ML estimates for real and hypothetical materials:

RbAlPt2S6 (Fdd2, orthorhombic) / ML-r2SCAN shifted to the HSE06 gap / coefficient of direct absorption for 589 nm light 0 per μm
Rb2LiPS4 (P-1, triclinic) / ML-r2SCAN + SOC / r2SCAN-calculated gap including spin-orbit effects 3.2 eV
Cu2InAlSeS3 (P1, triclinic) / ML-r2SCAN meta-GGA / maximum harvesting FOM (e_31,f)²/(ε_0ε_r) 0.7 GPa
RbSmTeS (R3m, rhombohedral) / ML-r2SCAN+rVV10 shifted to the HSE06 gap / n(E ⊥ c) at 589 nm 2.7
Ag3Ga2B (Cmcm, orthorhombic) / ML-r2SCAN meta-GGA / CIE L* 85
PtCuAl (Cmce, orthorhombic) / ML-r2SCAN meta-GGA / bulk resistivity × electron mean free path 13 ×10⁻¹⁶ Ω m²
MgNb2O3(PO4)2 (C2/c, monoclinic) / ML-r2SCAN meta-GGA / ⟨ω_ph⟩ 472 1/cm
KAgTa2O6 (R32, rhombohedral) / ML-r2SCAN shifted to the HSE06 gap / long-wavelength birefringence 0.010